A fitted model's guesses for materials that may not exist (not simulated directly)

Substitutional calcium on the scandium site (Ca_Sc) in Ba₃ScBi₃ (Cmce) was studied in ML-r2SCAN+rVV10, against HSE06's band edges, where its defect's deepest level, from the nearer band edge equals 0.203 eV.
Within ML-DFT-r2SCAN, Rh₆In₃Hf₂B₂ (P6̄2m) is found to have an interband ε2 (5 eV) of 10.6.
Pt2AgGa (P4/mmm) was studied in ML-DFT-r2SCAN, where its reflectance (450 nm) equals 52.4 %.
Within ML-DFT-r2SCAN, Ni₃Be₄Al (P4/mmm) is found to have an elastic constant (C33) of 237 GPa.
Within ML-DFT-r2SCAN, Ti₂Ni₁₁As₄P (P3̄) is found to have an interband ε2 (0.75 eV) of 49.2.
Ba5LiSbO2 (P4/mmm) was studied in ML-r2SCAN+rVV10, where its hydrostatic bulk modulus equals 34 GPa.
Within ML-r2SCAN+rVV10 with HSE06 band edges, a film of tetragonal Ca₃BN₃(110) on rhombohedral GeSb₂Te₄(0001) is found to have a conduction offset (film less substrate) of 1.35 eV.
Within ML-DFT-r2SCAN, Ba₂Sc₁₀ZnIn₁₅Pt₄ (P4̄m2) is found to have a cohesive energy with spin-orbit coupling of 3.84 eV/atom.